Panel (b): LiBrO3, room-temperature ML-estimated enthalpy of formation -0.68 eV per atom.